Estimates, from a fitted model

For each compound: ML-estimated ionization energy [eV]; ML-estimated bulk modulus K [GPa]; ML-estimated thermal conductivity [W/(m K)]; ML-estimated polycrystalline shear modulus [GPa]; ML-estimated melting point [K]
Br4Zr is 7.73 10.6 0.93 6.2 590
Br5DyRb2 is 6.83 13.6 0.59 6.7 950
Bi2Te2.25S0.75 is 5.32 37.8 0.94 19.1 870
Br9TbYb2 is 6.62 18.5 0.80 10.0 1000
IrLi4O4 [C2/m, monoclinic] is 5.14 71 3.42 40.8 1200
I9Mg3Rh is 6.31 17.8 1.03 10.2 810
SrCuIF is 5.16 40.0 1.12 17.7 1100
Cd2FLa5Sb5 is 3.86 58 1.19 29.9 1700
LiMoTe2 is 4.37 48.4 2.88 30.4 1300
C3FO5Se5 is 6.77 15.2 1.73 8.0 460
H10N2Si3TeZn is 5.88 12.2 1.83 7.5 470
As4Li2Te3Zn2 is 5.16 37.4 1.94 18.9 980
SbSe2 is 5.09 29.6 1.35 14.4 830
Mn0.2Ga1.8O3 is 7.59 192 6.7 77 1800
KN9Si6Zn is 5.76 167 9.3 102 2000
Ag3C6CsK2O6 is 5.21 30.4 1.32 13.3 870
Cu1.91Li0.09SnS3 is 5.51 67 1.96 25.2 1100
Zn4Ta6N12S is 5.70 212 5.8 96 2000
Dy3InSe6 is 6.12 63 0.92 27.8 1500
Cs6CuSSe3 is 3.12 16.4 0.50 7.1 950
Al3HgH2C2Br is 6.02 40.0 3.30 24.1 1000
BCl3GeH6Sn is 7.23 11.0 1.10 5.5 350